Surrogate-model predictions

We ran surrogate r2SCAN+rVV10 on palmierite-type Ba3V2O8 (0001)/rhombohedral MgB9N (0001) and found that its work of separation is 0.78 J/m². We ran surrogate r2SCAN+rVV10 on Fm-3m Pt(110) on Cmcm ZrSi2(010) and found that its work of separation is 5.06 J/m².